Predictions of a model fitted to DFT for possibly hypothetical materials (not calculations):

Calculations on the amorphous hafnium oxide/Ir3Rh interface with ML-r2SCAN meta-GGA (remark: a learned potential made the glass; this method failed a lab check) yield a WF_eff of 4.75 eV.

Calculations on the amorphous hafnium silicate/Tl3W interface, with 2 interfacial O atoms per nm² with ML-r2SCAN meta-GGA (remark: a learned potential made the glass; this method failed a lab check) yield a WF_eff of 4.46 eV.

Calculations on the amorphous zirconia/crystalline vanadium carbide interface, with 4.5 interfacial O atoms per nm² with ML-r2SCAN meta-GGA (remark: a learned potential made the glass; this method failed a lab check) yield a WF_eff of 3.86 eV.

Calculations on the amorphous alumina/crystalline OsPt interface with ML-r2SCAN meta-GGA (remark: a learned potential made the glass; this method failed a lab check) yield a WF_eff of 5.35 eV.

Calculations on crystalline Mo3Pd on amorphous HfO2 with 4.5 O/nm² between them with ML-r2SCAN meta-GGA (remark: a learned potential made the glass; this method failed a lab check) yield a WF_eff of 4.51 eV.

Calculations on the amorphous hafnium silicate/largely disordered BeTa interface with ML-r2SCAN meta-GGA (remark: a learned potential made the glass; this method failed a lab check) yield a WF_eff of 3.97 eV.

Calculations on the amorphous zirconia/Co3In interface with ML-r2SCAN meta-GGA (remark: a learned potential made the glass; this method failed a lab check) yield a WF_eff of 4.11 eV.

Calculations on the amorphous hafnium oxide/crystalline Mo3Ti interface, with 7 interfacial O atoms per nm² with ML-r2SCAN meta-GGA (remark: a learned potential made the glass; this method failed a lab check) yield a WF_eff of 4.22 eV.

Calculations on the amorphous alumina/Sr3Pd interface, with 4.5 interfacial O atoms per nm² with ML-r2SCAN meta-GGA (remark: a learned potential made the glass; this method failed a lab check) yield a WF_eff of 3.22 eV.

With ML-r2SCAN meta-GGA, we obtain for crystalline NbZrN2 on amorphous ZrO2 (remark: a learned potential made the glass; this method failed a lab check) a WF_eff of 3.52 eV.

With ML-r2SCAN meta-GGA, we obtain for the amorphous hafnium oxide/largely disordered AlY interface, with 4.5 interfacial O atoms per nm² (remark: a learned potential made the glass; this method failed a lab check) a WF_eff of 3.36 eV.

With ML-r2SCAN meta-GGA, we obtain for the amorphous hafnium oxide/crystalline NbW interface (remark: a learned potential made the glass; this method failed a lab check) a WF_eff of 3.86 eV.

Calculations on crystalline Nb3Mo on amorphous SiO2 with ML-r2SCAN meta-GGA (remark: a learned potential made the glass; this method failed a lab check) yield a WF_eff of 4.00 eV.

With ML-r2SCAN meta-GGA, we obtain for the amorphous hafnium silicate/crystalline hafnium carbide interface (remark: a learned potential made the glass; this method failed a lab check) a WF_eff of 4.71 eV.

With ML-r2SCAN meta-GGA, we obtain for the amorphous zirconia/Ti3Nb interface (remark: a learned potential made the glass; this method failed a lab check) a WF_eff of 3.78 eV.

With ML-r2SCAN meta-GGA, we obtain for the amorphous hafnium silicate/crystalline OsRh interface, with 4.5 interfacial O atoms per nm² (remark: a learned potential made the glass; this method failed a lab check) a WF_eff of 5.73 eV.

Calculations on the amorphous alumina/Mo3Ti interface with ML-r2SCAN meta-GGA (remark: a learned potential made the glass; this method failed a lab check) yield a WF_eff of 3.91 eV.

With ML-r2SCAN meta-GGA, we obtain for the amorphous silica/W3V interface (remark: a learned potential made the glass; this method failed a lab check) a WF_eff of 4.10 eV.

With ML-r2SCAN meta-GGA, we obtain for the amorphous zirconia/crystalline Al3PtN4 interface (remark: a learned potential made the glass; this method failed a lab check) a WF_eff of 3.99 eV.

With ML-r2SCAN meta-GGA, we obtain for crystalline Mo3In on amorphous Al2O3 (remark: a learned potential made the glass; this method failed a lab check) a WF_eff of 4.22 eV.

Calculations on the amorphous hafnium oxide/crystalline Co3Ru interface with ML-r2SCAN meta-GGA (remark: a learned potential made the glass; this method failed a lab check) yield a WF_eff of 4.56 eV.

With ML-r2SCAN meta-GGA, we obtain for the amorphous alumina/crystalline AlRu interface, with 2 interfacial O atoms per nm² (remark: a learned potential made the glass; this method failed a lab check) a WF_eff of 4.48 eV.

With ML-r2SCAN meta-GGA, we obtain for HfSc on amorphous Al2O3 (remark: a learned potential made the glass; this method failed a lab check) a WF_eff of 3.50 eV.

With ML-r2SCAN meta-GGA, we obtain for the amorphous hafnium oxide/Ti3Sn interface, with 4.5 interfacial O atoms per nm² (remark: a learned potential made the glass; this method failed a lab check) a WF_eff of 3.70 eV.

Calculations on the amorphous alumina/crystalline Hf3GaZr4 interface with ML-r2SCAN meta-GGA (remark: a learned potential made the glass; this method failed a lab check) yield a WF_eff of 3.65 eV.

With ML-r2SCAN meta-GGA, we obtain for the amorphous silica/Ir3Al interface (remark: a learned potential made the glass; this method failed a lab check) a WF_eff of 4.62 eV.

With ML-r2SCAN meta-GGA, we obtain for the amorphous zirconia/RuTc interface (remark: a learned potential made the glass; this method failed a lab check) a WF_eff of 4.34 eV.

With ML-r2SCAN meta-GGA, we obtain for the amorphous hafnium oxide/TcMo interface, with 4.5 interfacial O atoms per nm² (remark: a learned potential made the glass; this method failed a lab check) a WF_eff of 4.44 eV.

Calculations on the amorphous hafnium oxide/LaTc interface with ML-r2SCAN meta-GGA (remark: a learned potential made the glass; this method failed a lab check) yield a WF_eff of 3.30 eV.

Calculations on the amorphous hafnium oxide/Ga3Cu interface with ML-r2SCAN meta-GGA (remark: a learned potential made the glass; this method failed a lab check) yield a WF_eff of 3.88 eV.

With ML-r2SCAN meta-GGA, we obtain for the amorphous hafnium silicate/crystalline V3Pt interface, with 7 interfacial O atoms per nm² (remark: a learned potential made the glass; this method failed a lab check) a WF_eff of 4.74 eV.

Calculations on the amorphous zirconia/crystalline Mo3HfC4 interface with ML-r2SCAN meta-GGA (remark: a learned potential made the glass; this method failed a lab check) yield a WF_eff of 4.10 eV.